## K2LaYTe4 [P2/m]
ML-r2SCAN+rVV10 results
mean electron effective mass: 0.56 electron masses

## Tb4Cu4Bi15B5O40 [Fmm2]
ML-r2SCAN, without spin-orbit coupling, averaged at 300 K, over all directions results
mean hole mass: 7.7 mₑ

## (100) NbTi2Ga surface [P4_2/n]
ML-r2SCAN+rVV10 results
work function: 3.98 eV

## RbDyO2 [R-3m]
ML-r²SCAN results
remark: without LO-TO splitting
highest zone-center phonon frequency: 476 cm⁻¹